# A fitted model's guesses for materials that may not exist (not first-principles results)

According to ML-DFT (r2SCAN), CdNaAg2F6 (Fm-3m, no. 225) has a net magnetic moment μ of 0.11 Bohr magnetons per atom.
At the ML-DFT (r2SCAN) level, Th5SbSe4 (C2/m, no. 12) shows a net magnetic moment μ of 0.00 Bohr magnetons per atom.